ML-r²SCAN gives RhMg₄Sb₂ in #11 a bulk modulus of 54 GPa.
ML-GGA-PBEsol gives Li₂SrGeSb₂P₆O₂₄ in #15 a bulk modulus of 62 GPa.